# ML estimates for known or invented materials (not simulated directly)

Ca4Mn21Cr3Sn24 [Immm]
functional: ML-r2SCAN
mean linear thermal expansion at 300 K: 18.3 ppm/K

Mg7BeAs8O28 [P-43m, No. 215]
functional: ML-r2SCAN
mean linear thermal expansion at 300 K: 4.4 ppm/K